Surrogate-model predictions

{"compound": "SiC", "space_group": "P63mc", "system": "Be migration by the interstitial mechanism, 4H, charge 0", "method": "ML-estimated r2SCAN", "migration barrier [eV]": 1.53}